Throughout this document, values are a machine-learned model's estimates of what the named functional would produce, not calculations or measurements. Some random noise has been added.

For the dopant-decorated vacancy TeGeV in silicon, the total binding energy (fully separated minus clustered, neutral charge states throughout) at the ML-estimated HSE06 level of theory is about 3.5 eV.
Going by ML-estimated HSE06, the pair binding energy (neutral charge states, negative if unbound) for SiGe, ordered as zinc blende (the real alloy is random) with substitutional Cu on the Si site sitting right next to Ga on the Ge sublattice should be 0.3 eV.
The short answer is that the ML-estimated HSE06 binding energy (energy released when two neutral defects form a neutral pair) for the first-neighbour pair formed by O on the P sublattice and Mn at an interstitial site in GaP is 1.4 eV.
The short answer is that the ML-estimated r2SCAN+rVV10 work of adhesion (energy per area to part the interface into relaxed surfaces, leaving the impurity where the energy is lower) for the TiN(001)/TaN(10-10) (tungsten carbide structure) stack with B impurities at 9.5e14 cm⁻² between the layers (remark: this method has passed no lab check, and failed one on pairs that react) is 2.34 J/m².
According to ML-estimated r2SCAN, the bulk-to-interface transfer energy (dopant energy at the best interface site minus that in the semiconductor) for the Ir2Si/Ge(001) interface with Li at an interstitial site (remark: an idealized interface) equals -1.3 eV.
The impurity-modified work of separation for a layer of Rh(001) on a substrate of tetragonal zirconia-type HfO2(101) with 8.9e14 B atoms per square centimetre sandwiched between them (remark: this method failed a lab check: a work of adhesion's change between two substrates), according to ML-estimated r2SCAN+rVV10, is about 2.1 J/m².
In ML-estimated HSE06, the defect-pair binding energy associated with a pair of adjacent defects in SiGe, ordered as zinc blende (the real alloy is random) comprising the P_Ge substitutional defect and the S interstitial (remark: all defects neutral) is 0.5 eV.
Density functional theory with ML-estimated r2SCAN+rVV10 puts the impurity-modified work of separation for NiAl(110) on α-MoB-type WB(110) with 1.3e15 atoms/cm² of C where the two meet (remark: this method has passed no lab check, and failed one on pairs that react) at 2.6 J/m².
Note on CuAu(101) on NaF(001) (rock salt structure) with 8.8e14 F atoms per square centimetre between them (remark: this method failed a lab check: a work of adhesion's change between two substrates): relaxed adhesion energy (work per area to split the interface, minimized over which surface keeps the impurity) with ML-estimated r2SCAN+rVV10 is 0.8 J/m².
ML-estimated HSE06 neutral-pair binding energy (positive when the pair is more stable than its separate neutral parts) for S at an interstitial site as a nearest neighbour of an interstitial N atom in silicon: about 1.8 eV.
If ML-estimated HSE06 is used for a vacancy with one Al and two P on neighbouring lattice sites in Si (Fd-3m), the resulting cluster binding energy (isolated neutral vacancy and dopants minus the neutral cluster) is 4.4 eV.
Applied to one Te atom in place of a host Si atom at the interface of Si(001) with an overlayer of Ta2C (remark: an idealized interface), ML-estimated r2SCAN gives the segregation energy (dopant energy at the best interface site minus that inside the semiconductor) as -1.89 eV.
With exchange and correlation described by ML-estimated HSE06, the binding energy (cost of moving the two defects far apart, all species neutral) for an added Li atom on top of the layer with Si substituting for Mo as its nearest neighbour in monolayer MoTe2 is 1.5 eV.
Evaluating the binding energy (neutral pair relative to its separate neutral parts, positive if bound) for a pair of adjacent defects in monolayer WSe2 comprising the W vacancy and Bi occupying one Se site with ML-estimated HSE06 gives 1.1 eV.
Method: ML-estimated HSE06; property: neutral binding energy (referenced to the two isolated neutral defects, positive if pairing is favoured); structure: a pair of adjacent defects in bulk 2H-WS2 comprising Cd at a site normally held by W and Bi on the S sublattice; value: 0.6 eV.
Applied to the 1NN complex of substitutional Ga on the Si site with Sn on the Si sublattice in SiGe, ordered as zinc blende (the real alloy is random), ML-estimated HSE06 gives the defect binding energy (pair and separate parts all uncharged, positive means bound) as 0.4 eV.
For the 1NN complex of a single vanadium atom replacing Si with one W atom in an interstitial position in silicon, the defect binding energy (pair and separate parts all uncharged, positive means bound) at the ML-estimated HSE06 level of theory is about 2.19 eV.
